Estimated by a model fitted to DFT

crystal & method & remark & result \\
\hline
Rb2PtS2(001) [Immm]/Sb2Te3(0001) [R-3m] & ML-estimated r2SCAN+rVV10 & - & work of interfacial separation 0.34 J m⁻² \\
CaZnF4(001) [I4_1/a]/YTaO4(001) [P2/c] & ML-estimated r2SCAN+rVV10 & - & work of interfacial separation 2.1 J m⁻² \\
NbP(001) [I4_1md]/Co(10-11) [P6_3/mmc] & ML-estimated r2SCAN+rVV10 & - & work of interfacial separation 4.36 J m⁻² \\
Cu(111) bonded to Si-terminated FeSi-type CoSi(111) & ML-estimated r2SCAN+rVV10 & this method has passed no lab check, and failed one on pairs that react & work of separation (WoS) 3.19 J m⁻² \\
Pnma GdScO3(110) on R-3 ZnSnF6(01-12) & ML-estimated r2SCAN+rVV10 & - & work of interfacial separation 1.51 J m⁻² \\
Al3Sc(111) bonded to rutile-type ZnF2(110) & ML-estimated r2SCAN+rVV10 & this method failed a lab check: a work of adhesion's change between two substrates & work of separation (WoS) 0.97 J m⁻² \\
R-3m RbTmS2(10-14) on Pnma LaYO3(100) & ML-estimated r2SCAN+rVV10 & - & work of interfacial separation 1 J m⁻² \\
Pm-3m VIr3(110) on Fd-3m LaNi2(100) & ML-estimated r2SCAN+rVV10 & - & work of interfacial separation 4.09 J m⁻² \\
LuMg(100) [Pm-3m]/ZrO2(110) [Fm-3m] & ML-estimated r2SCAN+rVV10 & this method failed a lab check: work of separation & work of interfacial separation 2.1 J m⁻² \\
ScAl3(100) [Pm-3m]/LiI(110) [Fm-3m] & ML-estimated r2SCAN+rVV10 & this method failed a lab check: work of separation & work of interfacial separation 0.44 J m⁻² \\
SnO(001) [P4/nmm]/KHgF3(110) [Pm-3m] & ML-estimated r2SCAN+rVV10 & - & work of interfacial separation 1.09 J m⁻² \\
KHoS2(0001) [R-3m]/BaH2(001) [Pnma] & ML-estimated r2SCAN+rVV10 & - & work of interfacial separation 0.65 J m⁻² \\
NiAl(110) [Pm-3m]/Pt2Ge3(001) [Pnma] & ML-estimated r2SCAN+rVV10 & - & work of interfacial separation 2.2 J m⁻² \\
TiH2(101) [I4/mmm]/ScAl3(100) [Pm-3m] & ML-estimated r2SCAN+rVV10 & - & work of interfacial separation 1.98 J m⁻² \\
YNi2(100) [Fd-3m]/W2B(001) [I4/mcm] & ML-estimated r2SCAN+rVV10 & - & work of interfacial separation 4.51 J m⁻² \\
C(100) [Fd-3m]/PbF2(111) [Fm-3m] & ML-estimated r2SCAN+rVV10 & - & work of interfacial separation 0.88 J m⁻² \\